{"compound": "MnP3O9", "space_group": "P212121, #19", "system": "at 300 kelvin", "method": "ML-r2SCAN+U", "κ_lat without phonon-isotope scattering [W/(m·K)]": 2.09}
{"compound": "crystalline HfBeC2 on amorphous Al2O3", "method": "ML-DFT-r2SCAN", "remark": "a learned potential made the glass", "unrelaxed work of separation [J m⁻²]": 2.39}